Estimates, from a fitted model

# ML-estimated volume per atom [Å³]; ML-estimated Debye temperature [K]; ML-estimated bulk modulus [gigapascals]; ML-estimated formation enthalpy [eV per atom]; ML-estimated hardness [gigapascals]
Tl2ZrBaS4: 27 192 34.9 -1.47 1.43
I3ErCl6: 34 120 10.2 -1.14 0.94
KH4F3IN3: 14.2 201 13.0 -0.89 0.57
As8S7.9Se0.2: 25 172 11.2 -0.17 0.63
Pnma Mg2O: 13.1 609 83 -1.93 4.18
Cs3CF7: 20 162 19.2 -2.72 0.82
H3C6BrNOF3: 12.4 190 9.4 -0.47 1.67
Fe2NaSr4B8I3O18: 14.1 367 65 -2.55 5.00